# Values estimated by a neural network

According to ML-r2SCAN+rVV10 with HSE06 band edges, YScO$_3$(001) [Pnma] on LaN(100) [Fm$\bar{3}$m] has a valence offset (film less substrate) of -2.53 eV.
According to ML-r2SCAN+rVV10 with HSE06 band edges, Pnma NdGaO3(110) on I-42d CuGaSe2(110) (remark: 4f levels left out) has a valence offset (film less substrate) of -3.16 eV.
According to ML-r2SCAN+rVV10 with HSE06 band edges, Pnma Cs2S(001) on Fd-3m ZnGa2O4(111), fit 2 has a valence offset (film less substrate) of 1.97 eV.
At the ML-r2SCAN+rVV10 with HSE06 band edges level, P63/mmc MoSe2(0001) on P-6m2 InSe(0001) shows a valence offset (film less substrate) of 0.30 eV.
At the ML-r2SCAN+rVV10 with HSE06 band edges level, Mg$_2$Ge(111) [Fm$\bar{3}$m] on SiC$_2$N$_4$(110) [Pn$\bar{3}$m] shows a valence offset (film less substrate) of 3.00 eV.
According to ML-r2SCAN+rVV10 with HSE06 band edges, SrGd$_2$O$_4$(001) [Pnma] on Gd$_3$BiO$_3$(100) [C2/m] (remark: 4f levels left out) has a valence offset (film less substrate) of -4.53 eV.
At the ML-r2SCAN+rVV10 with HSE06 band edges level, Sr$_2$ZnN$_2$(001) [I4/mmm] on AlP(110) [F$\bar{4}$3m] shows a valence offset (film less substrate) of 1.53 eV.
At the ML-r2SCAN+rVV10 with HSE06 band edges level, Sr$_2$Ta$_2$O$_7$(010) [Cmcm] on BaTiO$_3$(010) [Amm2] shows a valence offset (film less substrate) of -0.74 eV.
At the ML-r2SCAN+rVV10 with HSE06 band edges level, Fddd Sc2S3(001) on Ia-3 Dy2O3(110) (remark: 4f levels left out) shows a valence offset (film less substrate) of 1.90 eV.
At the ML-r2SCAN+rVV10 with HSE06 band edges level, MgS(100) [Fm$\bar{3}$m] on Cs$_2$TeCl$_6$(111) [Fm$\bar{3}$m] shows a valence offset (film less substrate) of 1.48 eV.
At the ML-r2SCAN+rVV10 with HSE06 band edges level, K$_2$SO$_4$(100) [Pnma] on V$_2$O$_5$(001) [P2$_1$/m] shows a valence offset (film less substrate) of 1.68 eV.
According to ML-r2SCAN+rVV10 with HSE06 band edges, R-3m KDyS2(0001) on P63mc ZnO(10-10) (remark: 4f levels left out) has a valence offset (film less substrate) of 2.36 eV.
At the ML-r2SCAN+rVV10 with HSE06 band edges level, Ga$_2$Te$_5$(100) [I4/m] on SnO$_2$(101) [P4$_2$/mnm] shows a valence offset (film less substrate) of 2.37 eV.
According to ML-r2SCAN+rVV10 with HSE06 band edges, Ga$_7$Te$_{10}$(01$\bar{1}$2) [R32] on Ag$_2$BaGeS$_4$(001) [I$\bar{4}$2m] has a valence offset (film less substrate) of 0.25 eV.
According to ML-r2SCAN+rVV10 with HSE06 band edges, MgF$_2$(100) [P4$_2$/mnm] on K$_2$S$_3$(010) [Cmc2$_1$] has a valence offset (film less substrate) of -5.61 eV.
At the ML-r2SCAN+rVV10 with HSE06 band edges level, TiO$_2$(100) [P4$_2$/mnm] on Sr$_2$Sn(001) [Pnma] shows a valence offset (film less substrate) of -3.06 eV.
According to ML-r2SCAN+rVV10 with HSE06 band edges, Li$_2$S(110) [Fm$\bar{3}$m] on K$_3$P(0001) [P6$_3$/mmc] has a valence offset (film less substrate) of -2.98 eV.
According to ML-r2SCAN+rVV10 with HSE06 band edges, InGaSb$_2$(112) [P$\bar{4}$m2] [zincblende (110)] on Ge(111) [Fd$\bar{3}$m] has a valence offset (film less substrate) of -0.16 eV.
According to ML-r2SCAN+rVV10 with HSE06 band edges, SnSe(100) [Pnma] on Li$_2$AgSb(100) [F$\bar{4}$3m] has a valence offset (film less substrate) of -1.56 eV.
According to ML-r2SCAN+rVV10 with HSE06 band edges, RbDyS$_2$(10$\bar{1}$1) [R$\bar{3}$m] on ZnGa$_2$O$_4$(100) [Fd$\bar{3}$m] (remark: 4f levels left out) has a valence offset (film less substrate) of 2.19 eV.
At the ML-r2SCAN+rVV10 with HSE06 band edges level, KI(100) [Fm$\bar{3}$m] on RbCaF$_3$(100) [Pm$\bar{3}$m] shows a valence offset (film less substrate) of 3.45 eV.
According to ML-r2SCAN+rVV10 with HSE06 band edges, YCrO$_3$(100) [Pnma] on ZnS(100) [F$\bar{4}$3m] has a valence offset (film less substrate) of -0.78 eV.
At the ML-r2SCAN+rVV10 with HSE06 band edges level, Sr$_2$Si(100) [Pnma] on SrF$_2$(111) [Fm$\bar{3}$m] shows a valence offset (film less substrate) of 6.98 eV.
According to ML-r2SCAN+rVV10 with HSE06 band edges, HoNiSb(110) [F$\bar{4}$3m] on CuAlS$_2$(110) [I$\bar{4}$2d] (remark: 4f levels left out) has a valence offset (film less substrate) of 1.30 eV.
At the ML-r2SCAN+rVV10 with HSE06 band edges level, CdCN$_2$(01$\bar{1}$2) [R$\bar{3}$m] on Si(110) [Fd$\bar{3}$m], lattice match 2 shows a valence offset (film less substrate) of -1.53 eV.
At the ML-r2SCAN+rVV10 with HSE06 band edges level, PbBrF(001) [P4/nmm] on BAs(110) [F$\bar{4}$3m] shows a valence offset (film less substrate) of -2.23 eV.
According to ML-r2SCAN+rVV10 with HSE06 band edges, P-3m1 Nd2O2S(0001) on Fd-3m Ge(111) (remark: 4f levels left out) has a valence offset (film less substrate) of -2.50 eV.
According to ML-r2SCAN+rVV10 with HSE06 band edges, KCl(100) [Fm$\bar{3}$m] on FeAs$_2$(101) [Pnnm] has a valence offset (film less substrate) of -2.92 eV.
At the ML-r2SCAN+rVV10 with HSE06 band edges level, ZrS$_3$(001) [P2$_1$/m] on ZnTe(110) [F$\bar{4}$3m] shows a valence offset (film less substrate) of -1.32 eV.
At the ML-r2SCAN+rVV10 with HSE06 band edges level, BaZrN$_2$(001) [P4/nmm] on SrS$_2$(112) [I4/mcm] shows a valence offset (film less substrate) of 0.17 eV.
At the ML-r2SCAN+rVV10 with HSE06 band edges level, SiC(110) [F$\bar{4}$3m] on SiGe(110) [F$\bar{4}$3m], lattice match 2 shows a valence offset (film less substrate) of -1.57 eV.
According to ML-r2SCAN+rVV10 with HSE06 band edges, FeSe$_2$(101) [Pnnm] on SiGe(110) [F$\bar{4}$3m] has a valence offset (film less substrate) of -0.53 eV.